Q: What does ML-HSE give for RbMgBrCl2 (P4/mmm)?
A: The predicted band gap is 5.09 eV.

Task: estimate the ML-G0W0 with spin-orbit coupling result for Ir₄Lu₉Gd₃O₂₄ (Pmn2₁, orthorhombic).
Answer: predicted band gap 3.54 eV

Q: What does ML-HSE give for Na2Ti(PO4)I (Pbcn)?
A: The predicted band gap is 3.46 eV.

Q: What does ML-HSE give for V₃CrCa₄O₁₂ (I4₁/a, tetragonal)?
A: The predicted band gap is 1.31 eV.

Q: What does ML-HSE give for Pd₅Ni₆Ge₆ (Cmm2, orthorhombic)?
A: The predicted band gap is 0.00 eV.

Q: What does ML-HSE give for C₇H₇YN₂O₈ (P-1, triclinic)?
A: The predicted band gap is 4.35 eV.

Q: What does ML-HSE give for CuCo₄Nb₃Ta₂Ge₄Si (I-4m2, tetragonal)?
A: The predicted band gap is 0.95 eV.

Q: What does ML-HSE give for SnIn₂MgO₆ (Pm, monoclinic)?
A: The predicted band gap is 3.13 eV.

Q: What does ML-HSE give for IrPoS₄ (C2/m, monoclinic)?
A: The predicted band gap is 0.00 eV.

Q: What does ML-evGW0 give for sodium bromide (NaBr) (Fm-3m, cubic)?
A: The predicted band gap is 7.43 eV.

Task: estimate the ML-HSE result for sodium permanganate (NaMnO₄) (P2₁/c, monoclinic).
Answer: predicted band gap 3.19 eV

Task: estimate the ML model of an optimally tuned hybrid result for TiCa₂O₄ (I4/mmm, tetragonal).
Answer: predicted band gap 4.13 eV